Surrogate-model predictions for real and hypothetical materials (not simulated directly):

RbGdTiO4 [P-421m], at 300 K
functional: ML-DFT (r2SCAN)
lattice thermal conductivity: 3.8 W/(m K)

Na4Lu3Si2 [#12]
functional: ML-DFT (r2SCAN)
longitudinal sound speed: 3.37 km/s

Pt14CrP [#47]
functional: ML-DFT (r2SCAN)
largest atomic moment: 2.91 μB

Pb4Pt3IrSr2 [#115]
functional: ML-DFT (r2SCAN)
reflectance (633 nm): 59.4 %

Cr4VHf [#216]
functional: ML-DFT (r2SCAN)
net magnetic moment: 0.001 μB/atom

AlNa3 [#225]
functional: ML-DFT (r2SCAN)
absorption of a small sphere in water (400 to 700 nm): 35.1 μm²/μm³

In4ScCa3 [#123]
functional: ML-DFT (r2SCAN)
reflectance (550 nm): 58.0 %

Y3Th2Zr5Pd [Amm2]
functional: ML-DFT (r2SCAN)
reflectance (633 nm): 61.6 %